Crystal & Space group & Method & Pugh ratio (K/G) \\
\hline
Ir$_3$Co$_2$Rh & P4/mmm & ML-r²SCAN & 1.8 \\
Y$_4$AlN$_2$ & Cmcm & ML-r2SCAN+rVV10 & 1.5 \\
FK & P6$_3$/mmc & ML-r²SCAN & 2.0 \\
Ti$_4$Mn$_8$Pd$_3$Rh & I4/mmm & ML-r²SCAN & 2.0 \\
Ba$_3$AlGa$_2$H$_{15}$ & P4$_1$22 & ML-r²SCAN & 1.6 \\
LiVCrCo$_2$O$_9$ & Cmc2$_1$ & ML-r2SCAN+U & 2.1 \\
Sc2Co4GeP3 & P-4m2 & ML-r²SCAN & 2.1 \\
ordered Hg$_{0.125}$Cd$_{0.875}$Se & F$\bar{4}$3m & ML-r2SCAN+rVV10 & 3.9 \\
BiAsS$_4$ & P$\bar{1}$ & ML-r2SCAN+U & 1.9 \\
ordered Sc$_{3.5}$Al$_{1.5}$N & Cmmm & ML-r²SCAN & 1.4 \\
CdPdBi$_2$ & I$\bar{4}$m2 & ML-r2SCAN+rVV10 & 4.9 \\
Sc$_4$Zn$_3$Ir & P4/mmm & ML-r²SCAN & 1.9 \\
Au3Ge5P6 & I-43m & ML-r²SCAN & 2.1 \\
Ti4Nb3In & P4/mmm & ML-r²SCAN & 3.1 \\
CaY$_4$Bi$_5$ & Immm & ML-r2SCAN+rVV10 & 2.0 \\
Fe$_8$Rh$_2$Si & C2/m & ML-r²SCAN & 2.6 \\
ZnAs$_4$O$_{11}$ & P$\bar{1}$ & ML-r²SCAN & 1.7 \\
ScY$_3$P$_4$ & Cmmm & ML-r2SCAN+rVV10 & 1.4 \\
SrFe(CO$_3$)$_2$ & P2$_1$ & ML-r2SCAN+U & 2.7 \\
MnNiCoIn & F$\bar{4}$3m & ML-r²SCAN & 1.9 \\
TaNbIr5Zn2 & C2/m & ML-r²SCAN & 2.4 \\
HfPdGe & Pnma & ML-r²SCAN & 2.0 \\
Ba$_2$MnIrO$_6$ & P$\bar{3}$m1 & ML-r2SCAN+U & 2.4 \\
Hf$_3$Ca$_2$Au$_3$Zn & Amm2 & ML-r²SCAN & 2.6 \\
Zr3Mn & Immm & ML-r²SCAN & 1.9 \\
Pd$_4$AgTe & P2$_1$/m & ML-r²SCAN & 4.9 \\
InGeVF$_6$ & C2/c & ML-r2SCAN+U & 3.1 \\
ordered ZnSe$_{0.5}$S$_{0.5}$ & P3m1 & ML-r2SCAN+rVV10 & 2.2 \\
Rb$_2$AgCrSe$_4$ & I$\bar{4}$2m & ML-r2SCAN+rVV10 & 2.2 \\
Ca$_3$ScSe$_4$O$_{12}$ & Pm & ML-r2SCAN+U & 2.1 \\
La$_2$Ni$_3$PdGe$_4$ & P$\bar{4}$m2 & ML-r²SCAN & 2.3 \\
Sc$_6$Al$_3$ZnCu$_2$Ir & P$\bar{4}$ & ML-r²SCAN & 1.9 \\